Estimated by a model fitted to DFT

ML-HSE06 gives a Ti_Si-Cr_Si pair in diamond cubic Si a binding energy Eb (EF at the CBM, positive = bound) of 0.39 eV. ML-HSE06 gives a Nb_Ti-I_O pair in rutile (TiO2) a binding energy Eb (I_O^{+3} + Nb_Ti^{+1} + h⁺ -> (I_O-Nb_Ti)^{+5}, positive = bound) of -0.07 eV. surrogate HSE06 predicts that a Ga_Si-Be_Si pair in zincblende SiGe (atomically ordered alloy) (remark: shallow levels aren't counted) has a triple acceptor level (-3/-2) below Ec of 0.72 eV. estimated HSE06 predicts that Al on C's site next to interstitial K in C (space group Fd-3m) (remark: shallow levels aren't counted) has a donor level (0/+1) above Ev of 0.48 eV. surrogate HSE06 gives Be on Zn's site next to a vacancy of Zn in ZnTe (space group F-43m) a binding energy Eb (EF at the VBM, positive = bound) of 0.14 eV. surrogate HSE06 gives a Cl_O-C_O pair in B4 ZnO a binding energy Eb (C_O^{+2} + Cl_O^{+1} -> (C_O-Cl_O)^{+3}, positive = bound) of -0.62 eV. ML-predicted HSE06 gives a Co_i-Be_i pair in wurtzite GaN (remark: shallow levels aren't counted) a transition level (+3/+4) above Ev of 0.65 eV. ML-HSE06 predicts that a N_i-Cr_i pair in cubic In2O3 has a binding energy Eb (EF at midgap, positive = bound) of 0.57 eV.